According to ML-r2SCAN, AlClH4Na2O4 [P4/nmm, No. 129] has a m* of holes parallel to the (001) plane of 5.8 m₀.
According to ML-r2SCAN+rVV10, Cd6KScTe8 [P-3m1, No. 164] has a m* of holes parallel to the (001) plane of 0.49 m₀.
According to ML-r2SCAN+U, CrO8PaPb2 [I-4m2, No. 119] has a m* of holes parallel to the (001) plane of 2.47 m₀.
According to ML-r2SCAN, AsBa4KP2 [R-3m, No. 166] has a m* of holes parallel to the (001) plane of 1.33 m₀.
According to ML-r2SCAN, O12RbSb3Zr2 [R-3c, No. 167] has a m* of holes parallel to the (001) plane of 5.6 m₀.
At the ML-r2SCAN level, CdF6Pd [R-3, No. 148] shows a m* of holes parallel to the (001) plane of 4.8 m₀.
According to ML-r2SCAN+rVV10, Cu2NaNbSe4 [P-42m, No. 111] has a m* of holes parallel to the (001) plane of 1.00 m₀.
According to ML-r2SCAN+rVV10, Al2Br8GaIn [P-3m1, No. 164] has a m* of holes parallel to the (001) plane of 3.06 m₀.
At the ML-r2SCAN level, SrIrV2O8 [P-3] shows a m* of holes parallel to the (001) plane of 5.7 m₀.
According to ML-r2SCAN, AlDyNa2O8Ti2 [R3, No. 146] has a m* of holes parallel to the (001) plane of 4.2 m₀.
According to ML-r2SCAN, Rb2Pd(IO3)6 [R-3] has a m* of holes parallel to the (001) plane of 11.0 m₀.
According to ML-r2SCAN+rVV10, F2O6PtS2 [P-3, No. 147] has a m* of holes parallel to the (001) plane of 4.1 m₀.
At the ML-r2SCAN+U level, BiIn2O6Tb [R3, No. 146] shows a m* of holes parallel to the (001) plane of 3.07 m₀.
According to ML-r2SCAN+rVV10, Cl6LiPuRb [P-31c, No. 163] has a m* of holes parallel to the (001) plane of 13.2 m₀.
According to ML-r2SCAN, Al4C2SeTe [I-4, No. 82] has a m* of holes parallel to the (001) plane of 0.68 m₀.
According to ML-r2SCAN+rVV10, Ba2CaSe3 [P-3m1, No. 164] has a m* of holes parallel to the (001) plane of 0.92 m₀.